Surrogate-model predictions

ML-r²SCAN+rVV10 run on P63/mmc Ti3SiC2(0001) on I41/a CaZnF4(101) (remark: this method failed a lab check: work of separation) finished: work of separation = 3.02 J/m²
ML-r²SCAN+rVV10 run on film of Co2MnSi (211) [Fm-3m] on FeNi (001) [P4/mmm] finished: work of separation = 4.37 J/m²
ML-r²SCAN+rVV10 run on film of LuIr2 (110) [Fd-3m] on MgPd (110) [Pm-3m] finished: work of separation = 3.11 J/m²
ML-r²SCAN+rVV10 run on Ga (010) on a Pd2Si (0001) substrate (remark: this method has passed no lab check, and failed one on pairs that react) finished: work of separation = 2.48 J/m²
ML-r²SCAN+rVV10 run on film of AlTi4N3 (0001) [P63/mmc] on Zn2V2O7 (021) [C2/m] (remark: this method failed a lab check: work of separation) finished: work of separation = 4.16 J/m²
ML-r²SCAN+rVV10 run on Pnma NiGe(101) on Pmc21 AlInN2(110) [wurtzite (10-10)] (remark: this method failed a lab check: work of separation) finished: work of separation = 1.93 J/m²
ML-r²SCAN+rVV10 run on film of SnO2 (101) [P42/mnm] on Sb2Te3 (0001) [R-3m] finished: work of separation = 0.44 J/m²
ML-r²SCAN+rVV10 run on Mg (0001) on a Sr-terminated SrSnO3 (010) substrate (remark: this method failed a lab check: a work of adhesion's change between two substrates) finished: work of separation = 0.81 J/m²
ML-r²SCAN+rVV10 run on film of TiIr3 (100) [Pm-3m] on TiAl3 (001) [I4/mmm] finished: work of separation = 6.55 J/m²
ML-r²SCAN+rVV10 run on film of FePt (101) [P4/mmm] on Nb (110) [Im-3m] finished: work of separation = 4.61 J/m²
ML-r²SCAN+rVV10 run on film of Rb2SnCl6 (100) [Fm-3m] on CdP2 (010) [Pna21] finished: work of separation = 0.36 J/m²
ML-r²SCAN+rVV10 run on film of ThN (100) [Fm-3m] on TiSi2 (021) [Cmcm] finished: work of separation = 2.31 J/m²
ML-r²SCAN+rVV10 run on film of TaTe4 (100) [P4/mcc] on Ti (10-10) [P63/mmc] finished: work of separation = 2.51 J/m²
ML-r²SCAN+rVV10 run on film of V3B4 (110) [Immm] on NbTe4 (100) [P4/mcc] finished: work of separation = 1.26 J/m²
ML-r²SCAN+rVV10 run on P-6m2 TaN(11-20) on P63/mmc Co(0001) finished: work of separation = 3.64 J/m²
ML-r²SCAN+rVV10 run on I4/mmm Y2BiO2(001) on Fm-3m YB12(100) finished: work of separation = 3.44 J/m²
ML-r²SCAN+rVV10 run on film of Cu2CdSnTe4 (001) [I-42m] on BaAgP (10-10) [P63/mmc] finished: work of separation = 0.83 J/m²
ML-r²SCAN+rVV10 run on film of LaBi (100) [Fm-3m] on ZrC (100) [Fm-3m] finished: work of separation = 1.53 J/m²
ML-r²SCAN+rVV10 run on I-4 Cu2ZnGeTe4(100) on F-43m CdS(100) finished: work of separation = 1.46 J/m²
ML-r²SCAN+rVV10 run on AgMg (110) on an ε-TaN-structured TaN (10−11) substrate (remark: this method has passed no lab check, and failed one on pairs that react) finished: work of separation = 2.21 J/m²
ML-r²SCAN+rVV10 run on Al3Sc(111) on AlF3(10−10) (rhombohedral trifluoride structure) (remark: this method failed a lab check: a work of adhesion's change between two substrates) finished: work of separation = 0.83 J/m²
ML-r²SCAN+rVV10 run on film of Na (110) [Im-3m] on Mo2C (101) [Pbcn] finished: work of separation = 1.43 J/m²
ML-r²SCAN+rVV10 run on film of NbRu (101) [P4/mmm] on NaF (100) [Fm-3m] (remark: this method failed a lab check: work of separation) finished: work of separation = 0.73 J/m²
ML-r²SCAN+rVV10 run on P63/mmc Pt2B(0001) on P-3m1 PtTe2(0001) finished: work of separation = 1.8 J/m²